Machine-learning estimates, not calculations

| formula | theory | work of separation [J/m²] |
|---|---|---|
| R-3m CuInO2(01-12) on I4/mmm OsAl2(001) | surrogate r²SCAN+rVV10 | 2.4 |